Estimated by a model fitted to DFT

At the estimated HSE06 level, I substituting for Ge next to Si on the Ge sublattice in alpha-Ge shows a reaction energy gain for I_Ge(+2) + Si_Ge(0) → I_Ge–Si_Ge(+2) of 0.03 eV. According to ML-estimated HSE06, the S_O-C_i complex in wurtzite ZnO (P63mc) (remark: shallow levels aren't counted) has a +1/0 level relative to the VBM of 1.85 eV.